All results below come from a machine-learned surrogate that estimates what the named method would give; none is a calculation or measurement. Some random noise has been added.

Based on estimated r2SCAN meta-GGA, the impurity-modified work of separation for the Cr(110)/Pd2Si(11-21) (Fe2P structure) interface after the addition of B at an areal density of 8.5 nm^-2 (remark: not checked against measurements) is estimated at 2.94 J/m2.
The estimated HSE06 hybrid DFT result for the E_bind (positive = bound) for neutral pair from neutral constituents of a S dopant on an O site paired with S in an interstitial position in C-type yttrium(III) oxide is about 0.5 eV.
The estimated r2SCAN meta-GGA functional places the segregation energy (energy change on moving the dopant from inside the semiconductor to its most stable interface site) for the HfRh3 (relaxed from COD 1537856)/Si(111) heterointerface hosting the Pt_i defect (remark: an idealized interface) at -3.2 eV.
Question: For Se substituting for Si at the boundary between Si(001) and a film of Bi (remark: an idealized interface), what is the segregation energy (energy change on moving the dopant from inside the semiconductor to its most stable interface site) in estimated r2SCAN meta-GGA? Answer: -2.0 eV.
Within the estimated r2SCAN meta-GGA approximation, the solute segregation energy (energy with the dopant at its preferred interface site less that with it in the semiconductor) for Zn on a host lattice site located at the Si(001)/Ni2In3 boundary (remark: an idealized interface) takes the value -1.77 eV.
Our estimated r2SCAN meta-GGA estimate of the interface segregation energy for a single W interstitial placed at the ScSn2-on-Si(110) interface (remark: an idealized interface) is -1.8 eV.
Using estimated HSE06 hybrid DFT, we find that the Eb for neutral defects (isolated defects minus complex) for a Ta–C defect pair (Taᵢ–C_In) in cubic indium sesquioxide is 3.5 eV.
Estimated HSE06 hybrid DFT total binding energy (energy released on assembling the neutral cluster from isolated neutral defects) for the ZnPV complex in diamond cubic Si: 3.9 eV.
The estimated r2SCAN+rVV10 value of the impurity-modified work of separation for Rh(001)/ScPO4(100) (zircon structure) with 12.3 Mg atoms per square nanometre between film and substrate (remark: this method failed a lab check: a work of adhesion's change between two substrates) is about 1.3 J/m2.
